Surrogate-model predictions

4H-SiC (P63mc), C on Si's site next to In on Si's site by estimated HSE06 => charge-neutral pair binding energy 0.52 eV
diamond cubic Si (Fd-3m), Co at an interstitial site adjacent to one Se atom in place of a host Si atom by ML-predicted HSE06 => reaction energy gain for Se_Si(+1) + Co_i(+1) → Se_Si–Co_i(+2) -0.22 eV
crystalline InGaZnO4, with Ga and Zn ordered in rows, nearest-neighbor pair of Zr substituting for In and Mg replacing a Ga atom by ML-HSE06 => binding energy of the neutral pair 2.98 eV
cubic BN, nearest-neighbour pair of a vacancy left by a missing B atom and the Co_i defect by ML-HSE06 => binding energy of the pair in charge state -2 5.19 eV
hexagonal La2O3 (P-3m1), La monovacancy paired with the Cl interstitial at nearest-neighbour distance by ML-estimated HSE06 => binding energy of the complex formed via v_La(-1) + Cl_i(+1) → v_La–Cl_i(0) 2.04 eV
wurtzite AlN, Ba on Al's site next to interstitial Fe by ML-estimated HSE06 => binding energy (positive if they attract) (Fermi level at the conduction band's bottom) 0.41 eV
wurtzite BeO, Mg_Be substitutional defect directly beside C on the O sublattice by surrogate HSE06 => binding energy (positive if they attract) (Fermi level at mid-gap) 0.51 eV
zinc-blende InP (F-43m), Si atom occupying an In site beside Cu in place of one In atom by ML-predicted HSE06 => neutral-state association energy 1.52 eV
zinc-blende AlAs (F-43m), Fe in place of one Al atom paired with substitutional I on the As sublattice by estimated HSE06 => Fermi-level-dependent binding energy at mid-gap 1.22 eV
θ-Al2O3, Na on Al's site next to interstitial N by ML-HSE06 => complex binding energy for total charge -2 0.36 eV
zinc-blende ZnSe, Cd replacing a Zn atom next to a H interstitial by estimated HSE06 => complex binding energy with E_F at the conduction band's bottom 0.13 eV
hafnon, HfSiO4, Cd in place of one Hf atom paired with a vacant Hf site by surrogate HSE06 => reaction energy gain for Cd_Hf(-2) + v_Hf(0) → Cd_Hf–v_Hf(-2) 0.37 eV
beta-Ga2O3, single Fe atom replacing Ga and Ti substituting for Ga side by side by estimated HSE06 => binding energy for all-neutral constituents 0.29 eV
rock-salt MgO, one Be atom in an interstitial position directly beside In substituting for Mg by ML-HSE06 => neutral complex dissociation energy 0.67 eV
beta-Si3N4 (P63/m), Zr substituting for Si paired with one Sn atom in place of a host Si atom at nearest-neighbour distance by surrogate HSE06 => binding energy of the pair in charge state 0 -0.09 eV
2H-WSe2, Ti at a site normally held by W immediately neighbouring the Se monovacancy by estimated HSE06 => fixed-charge binding energy for Ti_W(0) + v_Se(0) → Ti_W–v_Se(0) 0.38 eV
HfZrO4 (Pc), H_i defect and Na occupying one Zr site side by side, an ordered alloy by surrogate HSE06 => binding energy (positive if they attract) (Na_Zr(0) + H_i(+1) → Na_Zr–H_i(+1)) 0.53 eV
wurtzite GaN, Cl_N substitution paired with substitutional Mg on the Ga sublattice by ML-predicted HSE06 => stabilization energy of the pair in Cl_N(+2) + Mg_Ga(-1) → Cl_N–Mg_Ga(+1) 1.37 eV
wurtzite ZnO, N_O substitution beside B on the Zn site by ML-predicted HSE06 => binding energy (Fermi level at mid-gap) 0.97 eV
In0.5Ga0.5As, with In and Ga in alternate (001) planes (the real alloy is mostly random), La on the Ga site paired with Sn at a Ga site by surrogate HSE06 => binding energy of the +1 complex -0.03 eV
zinc-blende ZnS, complex of Re replacing a Zn atom and Zn replacing a S atom by ML-estimated HSE06 => binding energy (attraction positive) for Re_Zn(+1) + Zn_S(+2) → Re_Zn–Zn_S(+3) 0.02 eV
CaF2 (Fm-3m), fluorine vacancy paired with an extra, interstitial lithium atom by ML-HSE06 => charge-conserving binding energy for v_F(0) + Li_i(+1) → v_F–Li_i(+1) 0.63 eV
monoclinic HfO2, complex of Hf at a site normally held by O and N occupying one O site at nearest-neighbour separation by ML-HSE06 => binding energy (positive if they attract) (Hf_O(+2) + N_O(-1) → Hf_O–N_O(+1)) 1.78 eV
α-quartz SiO2 (P3221), nearest-neighbor pair of Hf at a Si site and B replacing a Si atom by ML-estimated HSE06 => energy lowering upon pairing, B_Si(-1) + Hf_Si(0) → B_Si–Hf_Si(-1) 0.31 eV